Surrogate-model predictions

P4/mmm MnPt(001)/Ccce AuSn$_4$(010) stack by estimated r2SCAN+rVV10 => W$_{sep}$ 2.43 J/m²
Rh(111) on SiC(110) (zinc blende structure) by estimated r2SCAN+rVV10 (remark: this method failed its lab check) => W$_{sep}$ 4.02 J/m²
Pm$\bar{3}$n Nb$_3$Ge(111)/Fm$\bar{3}$m Co$_2$MnAl(111) stack by estimated r2SCAN+rVV10 => W$_{sep}$ 4.85 J/m²
I4/mmm NbGa$_3$(101)/P$\bar{3}$m1 ZrS$_2$(0001) stack by estimated r2SCAN+rVV10 (remark: this method failed a lab check: work of separation) => W$_{sep}$ 0.79 J/m²